Calculated results with some random noise added

zinc-blende CdTe, In occupying one Cd site directly beside a vacancy on the Te sublattice by approximate HSE06 => location of ε(+1/-1) above the valence band edge 1.84 eV
α-GaN, Cd on Ga's site next to interstitial Ga by approximate HSE06 => transition level above valence band (+2/0) 2.63 eV
Hf0.5Zr0.5O2 in hafnia's polar orthorhombic form, with Hf and Zr in alternate (001) planes, Ta on Hf's site next to Y on Zr's site by approximate HSE06 (remark: some electrons of Ta_Hf–Y_Zr(-4) may be the host's own; some electrons of Ta_Hf–Y_Zr(-5) may be the host's own; Ta_Hf–Y_Zr(-5) may not be converged) => -4/-5 level relative to the VBM 5.54 eV
monoclinic HfO2, C_O substitutional defect in the first coordination shell of Nb occupying one Hf site by approximate HSE06 => E(-1/-2) − E_VBM 5.42 eV